ML-r2SCAN with HSE06's shift predicts that Si–Al–O–N glass (34.5 at.% Si, 3 at.% Al, 40.6 at.% O and 21.9 at.% N) (remark: a learned potential made the glass; this method failed a lab check) has a predicted Tauc gap of 5.48 eV.
an ML model of a dielectric-dependent hybrid with spin–orbit coupling gives the β-(Al<sub>x</sub>Ga<sub>1−x</sub>)<sub>2</sub>O<sub>3</sub> (x = 0.375)/β-(In<sub>x</sub>Ga<sub>1−x</sub>)<sub>2</sub>O<sub>3</sub> (x = 0.125) heterojunction on a (010) β-Al<sub>0.75</sub>Ga<sub>1.25</sub>O<sub>3</sub> substrate (remark: this method failed a lab check) an electron barrier from the first layer into the second of -1.09 eV.
ML-r2SCAN predicts that In–Ga–O glass (28.8 at.% In, 11.2 at.% Ga and 60 at.% O) (remark: a learned potential made the glass) has a static dielectric constant of 15.1.
ML-r2SCAN predicts that Li<sub>2</sub>Ho<sub>2</sub>Mg<sub>2</sub>Fe<sub>8</sub>Ir (Cmcm) has a shear modulus of 43.4 GPa.
ML-r2SCAN gives Lu<sub>2</sub>PtO<sub>2</sub> (P-3m1) a plasma frequency of 3.56 eV.
ML-DD-RSH-CAM predicts that Si incorporated on the As sublattice (Si<sub>As</sub>) in CuAs<sub>2</sub> (P2<sub>1</sub>/c) (remark: further charges may be stable) has a transition level above valence band (0/-1) of 0.00 eV.
ML-r2SCAN+rVV10 gives glassy GaGeSb (atomic ratio Ga:Ge:Sb = 78:5:17) (remark: a learned potential made the glass) a formation energy of 0.12 eV/atom.
ML-r2SCAN gives C/Tc site exchange in Ti<sub>4</sub>CTc<sub>3</sub> (P2/c) (charge: 0) an energy to exchange two nearby atoms of 4.34 eV.
ML-r2SCAN predicts that the (221) facet of Nb<sub>2</sub>VSi<sub>2</sub> (P4/mbm) has a work function of 4.34 eV.
ML-r2SCAN predicts that the (111) facet of sodium aluminum dioxide (Fd-3m) has an ionization potential of 3.64 eV.
ML-r2SCAN gives the (20-21) facet of Hf<sub>4</sub>AuInC<sub>2</sub> (P-6m2) a work function of 3.79 eV.
ML-r2SCAN with HSE06 band edges predicts that Na on 4H-SiC(000-1) (remark: this method failed a lab check) has an electron barrier of 3.00 eV.